According to ML-r2SCAN meta-GGA, Cu2Zn3O4 (Cc, no. 9) has a ΔEf of -1.17 eV/atom.
According to ML-r2SCAN meta-GGA, Zr3Ti7Zn5Tc6Ni (Immm) has a ΔEf of -0.38 eV/atom.
According to ML-r²SCAN+rVV10, AgHC2O2 (P2_1/c, no. 14) has a ΔEf of -0.50 eV/atom.
At the ML-r²SCAN+rVV10 level, Rb2TaSe2S (P-1, no. 2) shows a ΔEf of -1.31 eV/atom.
According to ML-r2SCAN meta-GGA, Co3NiAs12 (R-3, no. 148) has a ΔEf of -0.24 eV/atom.
At the ML-r2SCAN meta-GGA level, Y5Lu3O12 (I212121) shows a ΔEf of -3.87 eV/atom.
At the ML-HSE06+D3 level, RbSnBi (R3m, no. 160) shows a ΔEf of -0.30 eV/atom.
According to ML-r²SCAN+rVV10, H38C22IN2F (P2_1, no. 4) has a ΔEf of -0.17 eV/atom.